In the case of Sc2Co0.35Fe0.65 [#140], the room-temperature ML-estimated Debye temperature is 240 K.

In the case of PH5, the room-temperature ML-estimated point of fusion is 100 kelvins.

In the case of Mg2Ge0.84Si0.16 (Fm-3m), the room-temperature ML-estimated thermal conductivity is 4.2 W/(m K).

In the case of ErPt, the room-temperature ML-estimated heat of formation is -1.20 eV atom⁻¹.

In the case of Al0.64In0.13Fe0.161Ga0.069N, the room-temperature ML-estimated electronic permittivity is 4.68.

In the case of SrMnNbFeO6, the room-temperature ML-estimated mean atomic volume is 12.05 Å³ per atom.

In the case of Gd0.75Bi0.25Cl3O9, the room-temperature ML-estimated bandgap is 5.37 eV.

In the case of NiFeCrO4, the room-temperature ML-estimated bandgap is 2.05 eV.